Estimates, from a fitted model

For each compound: ML-estimated volume per atom [Å³/atom]; ML-estimated thermal conductivity [W/(cm K)]; ML-estimated energy of formation [eV per atom]; ML-estimated highest phonon frequency [cm⁻¹]
H11C6BrO4 (C2, monoclinic) 9.60 0.021 -0.45 3100
CaMg3Ta0.2Ru3.8O12 10.41 0.033 -2.01 720
Be2VN3 (beryllium vanadium nitride) 8.89 0.18 -1.02 960
TeH2Hf6Cl2N2 15.69 0.09 -1.34 940
CsBaPO4 17.70 0.014 -2.98 1000
BiH7C2SO8 10.26 0.010 -1.05 3300
LaZr3ZnF17 (lanthanum zirconium zinc fluoride) 14.49 0.017 -3.89 650
Li2Nb6CuO17 (lithium niobium copper oxide) 11.35 0.023 -2.67 930
MnSn2C4Br2O4 20.1 0.017 -0.84 1600
Tl4W5O17 15.69 0.015 -1.91 960
YFe2O2 (yttrium iron oxide) 12.56 0.073 -2.03 510
AgPr(TeS4)2 24.6 0.008 -0.52 400
Ga(SN4)Br 19.39 0.022 0.15 1700
N2H12HgC6O8S3 10.87 0.013 -0.50 3300
SrSb2 31.4 0.013 -0.70 170
Cu9Ag4O3 (copper silver oxide) 13.05 0.22 -0.29 460